# Properties predicted by machine learning for materials that may not exist (not simulated directly)

| crystal | space group | theory | formation enthalpy [eV per atom] |
|---|---|---|---|
| Ba₂V₂TeO₁₀ | No. 61 | ML-r²SCAN | -2.5 |
| La4YAs5 | I4/m | ML-r2SCAN+rVV10 | -1.8 |